Estimated by a model fitted to DFT

| Formula | Symmetry | Case | Theory | Remark | Result |
|---|---|---|---|---|---|
| cubic Sc2O3 | - | Al on Sc's site next to interstitial Mn | surrogate HSE06 | shallow levels aren't counted | E(+1/0) − E_VBM 3.99 eV |
| β-Ga2O3 | C2/m | Mg substituting for Ga as a nearest neighbour of the Sr_Ga substitutional defect | ML-estimated HSE06 | shallow levels aren't counted | E(0/-1) − E_VBM 1.17 eV |
| m-HfO2 | - | Nb occupying one Hf site as a nearest neighbour of Be substituting for Hf | ML-predicted HSE06 | shallow levels aren't counted | +1/-1 ionization level above the VBM 1.19 eV |
| C | Fd-3m | interstitial Cl next to interstitial vanadium (V, which isn't a vacancy) | ML-estimated hybrid DFT (HSE06) | shallow levels aren't counted | transition level above valence band (0/-1) 4.98 eV |